Machine-learning estimates for possibly hypothetical materials (not simulated directly).

With ML-r²SCAN+rVV10, we obtain for amorphous Te-Ge-Sn (28 at.% Ge and 26 at.% Sn, balance Te) (remark: a learned potential made the glass) a Young's modulus of 29.2 GPa.
Calculations on the Cd₀.₃₁₂₅Zn₀.₆₈₇₅Se/GaP₀.₂₅As₀.₇₅ interface, coherently strained to (001)-oriented Zn₀.₈₇₅Cd₀.₁₂₅Se with ML-HSE06+SOC (remark: this method failed a lab check) yield an electron barrier from the first layer into the second of 0.24 eV.
With ML-r²SCAN+rVV10 with HSE06 band edges, we obtain for a ZnF₂(101)/MgTe₂O₅(010) stack a valence offset (film less substrate) of -3.00 eV.
With ML-r²SCAN, we obtain for Ti₃InCN (P-3m1) a bulk modulus of 172 GPa.
With ML-r²SCAN, we obtain for Nb-Zr-Ta glass (36 at.% Zr and 21 at.% Ta, balance Nb) (remark: a learned potential made the glass) a formation energy of 0.19 eV/atom.
With ML-r²SCAN+rVV10, we obtain for ZnRu₄Mn₂Te₁₂ (C2/m) a formation energy of -0.31 eV per atom.
Calculations on a tellurium-on-titanium antisite in CaTiTeO₆ (P312) (at the chemical potential limit most favorable to the defect) with ML-r²SCAN with HSE06 band edges (remark: further charges may be stable) yield a formation energy with Fermi level in mid gap of -0.13 eV.
Calculations on PtGe (P6₃/mmc) with ML-PBEsol+SOC yield a phonon-limited resistivity at 300 K of 15.9 μΩ cm.
Calculations on NaLa(SO₄)₂·H₂O (P3₁21) with ML-r²SCAN yield a hole mass of 12.3 m_e.
With ML-r²SCAN with HSE06 band edges, we obtain for the 4H-SiC(000-1)–VGe₂ interface (remark: this method failed a lab check) an electron barrier of 1.85 eV.
Calculations on a neutral nitrogen monovacancy in C₂H₅KN₃O₄AsS (P-1) (N-rich conditions) with ML-r²SCAN+rVV10 yield a formation energy of 1.93 eV.
Calculations on BaCdF₄ (P2₁2₁2₁) with ML-r²SCAN yield an electron effective mass of 0.57 electron masses.
Calculations on amorphous La61Ta39 oxide with ML-r²SCAN with HSE06's shift (remark: a learned potential made the glass; this method failed a lab check) yield a predicted Tauc gap of 5.14 eV.
Calculations on a polonium monovacancy in Mn₁₈Si₆Sn₅Po₁₂ (P2/c) with ML-r²SCAN with HSE06 band edges (remark: further charges may be stable) yield a transition level above valence band (+1/0) of 0.44 eV.
Calculations on the GaAs(001)–MoIr₃ interface with ML-r²SCAN yield an interface energy of 1.37 J/m².
With ML-r²SCAN+D3, we obtain for amorphous S-Ge-As (22 at.% Ge and 16 at.% As, balance S) (remark: a learned potential made the glass) a predicted gap without tail states of 2.29 eV.